ML estimates for real and hypothetical materials

Calculations on a BeMn gate on amorphous HfO2 with ML-r²SCAN (remark: a learned potential made the glass) yield an unrelaxed W_sep of 3.03 J/m^2.
With ML-r²SCAN, we obtain for a HfNi gate on amorphous HfO2, interfacial oxygen 4.5 nm⁻² (remark: a learned potential made the glass) an unrelaxed W_sep of 4.04 J/m^2.
With ML-r²SCAN, we obtain for NbPb on amorphous HfSiO4 with 4.5 O/nm² between them (remark: a learned potential made the glass) an unrelaxed W_sep of 1.18 J/m^2.
With ML-r²SCAN, we obtain for a Cd3Pt gate on amorphous HfO2 (remark: a learned potential made the glass) an unrelaxed W_sep of 0.80 J/m^2.
Calculations on an IrRh gate on amorphous ZrO2 with ML-r²SCAN (remark: a learned potential made the glass) yield an unrelaxed W_sep of 1.81 J/m^2.
With ML-r²SCAN, we obtain for a Sr3Re gate on amorphous HfO2 (remark: a learned potential made the glass) an unrelaxed W_sep of 2.61 J/m^2.
Calculations on a crystalline TiN gate on amorphous HfO2 with ML-r²SCAN (remark: a learned potential made the glass) yield an unrelaxed W_sep of 1.80 J/m^2.
Calculations on a largely disordered Au3Zr gate on amorphous Al2O3, interfacial oxygen 7 nm⁻² with ML-r²SCAN (remark: a learned potential made the glass) yield an unrelaxed W_sep of 3.66 J/m^2.
With ML-r²SCAN, we obtain for an InZr gate on amorphous HfO2 (remark: a learned potential made the glass) an unrelaxed W_sep of 1.68 J/m^2.
With ML-r²SCAN, we obtain for a largely disordered Sc3Pt gate on amorphous SiO2 (remark: a learned potential made the glass) an unrelaxed W_sep of 3.71 J/m^2.
Calculations on a Sc3Bi gate on amorphous HfO2 with ML-r²SCAN (remark: a learned potential made the glass) yield an unrelaxed W_sep of 3.13 J/m^2.
With ML-r²SCAN, we obtain for largely disordered PtV on amorphous Al2O3 (remark: a learned potential made the glass) an unrelaxed W_sep of 2.72 J/m^2.
With ML-r²SCAN, we obtain for an Y3Hf gate on amorphous SiO2 (remark: a learned potential made the glass) an unrelaxed W_sep of 3.55 J/m^2.
Calculations on crystalline WYC2 on amorphous ZrO2 with 4.5 O/nm² between them with ML-r²SCAN (remark: a learned potential made the glass) yield an unrelaxed W_sep of 3.64 J/m^2.
With ML-r²SCAN, we obtain for a crystalline Re3TiN4 gate on amorphous Al2O3 (remark: a learned potential made the glass) an unrelaxed W_sep of 1.29 J/m^2.
With ML-r²SCAN, we obtain for a crystalline Ta3Ni gate on amorphous ZrO2, interfacial oxygen 2 nm⁻² (remark: a learned potential made the glass) an unrelaxed W_sep of 3.83 J/m^2.
Calculations on a MnZr gate on amorphous SiO2 with ML-r²SCAN (remark: a learned potential made the glass) yield an unrelaxed W_sep of 2.43 J/m^2.
Calculations on a crystalline TiW gate on amorphous Al2O3, interfacial oxygen 4.5 nm⁻² with ML-r²SCAN (remark: a learned potential made the glass) yield an unrelaxed W_sep of 2.64 J/m^2.
Calculations on a crystalline CrTi gate on amorphous SiO2 with ML-r²SCAN (remark: a learned potential made the glass) yield an unrelaxed W_sep of 3.29 J/m^2.
Calculations on a crystalline Mo3Sb gate on amorphous ZrO2 with ML-r²SCAN (remark: a learned potential made the glass) yield an unrelaxed W_sep of 1.51 J/m^2.
Calculations on crystalline Pt3Ni on amorphous HfO2 with ML-r²SCAN (remark: a learned potential made the glass) yield an unrelaxed W_sep of 1.43 J/m^2.
Calculations on largely disordered IrSc on amorphous ZrO2 with ML-r²SCAN (remark: a learned potential made the glass) yield an unrelaxed W_sep of 4.77 J/m^2.
With ML-r²SCAN, we obtain for a HfV gate on amorphous SiO2 (remark: a learned potential made the glass) an unrelaxed W_sep of 3.03 J/m^2.
Calculations on a largely disordered Pb3Mg gate on amorphous ZrO2 with ML-r²SCAN (remark: a learned potential made the glass) yield an unrelaxed W_sep of 1.13 J/m^2.